These calculated values have been blurred a little, so none is exact

approximate HSE06 gives the Ga_Si-Ge_Si complex in α-quartz SiO2 a thermodynamic 0/-1 level above the valence band of 1.23 eV.
approximate HSE06 predicts that the As_N substitutional defect paired with Be at a site normally held by Ga at nearest-neighbour distance in wurtzite GaN (remark: As_N–Be_Ga can rearrange into a lower defect) has a +2/+1 level relative to the VBM of -0.04 eV.
approximate HSE06 gives Ca substituting for Ga paired with Hf in place of one Ga atom in β-Ga2O3 a transition level above valence band (+1/0) of -0.1 eV.
approximate HSE06 gives the first-neighbour pair formed by Sc occupying one Al site and Si occupying one Al site in wurtzite AlN [P63mc] a transition level above valence band (0/-1) of 4.72 eV.